These calculated values have been blurred a little, so none is exact

Q: What does approximate r2SCAN give for Li migration by the interstitial mechanism in HfO2 [P21/c] (monoclinic, charge +1)?
A: The barrier to migration along the (1 0 0) plane is 0.75 eV.

Q: What does approximate r2SCAN give for diffusion of O-site S via O vacancies in germanium oxide [#152] (α-quartz, q=0) (remark: The program warned of excitonic_instability at the lowest form or on the highest hop, so an electronic state may not be the lowest; At the highest saddle the closed shell isn't the lowest electronic state)?
A: The migration energy barrier along the [0 0 1] direction is 3.22 eV.

Task: estimate the approximate r2SCAN result for Ge migration by the vacancy mechanism in Cu [Fm-3m] (fcc, on Cu's site, paired with a vacancy of Cu).
Answer: three-dimensional migration energy 0.81 eV

Task: estimate the approximate r2SCAN result for interstitial As (As_i) diffusion in lithium tantalate [#161] (rhombohedral, q=+5) (remark: The lowest form's or the saddle's largest moves, in the smaller cell and then in HSE06, add up to over 0.8 Å, so HSE06's value is less sure).
Answer: three-dimensional migration energy 3.34 eV